Estimates for ideal, clean interfaces

BeS (100)/AlInN₂ (010) [wurtzite (10-10)] interface by ML-predicted r2SCAN+rVV10 → work of separation 2.1 J m⁻²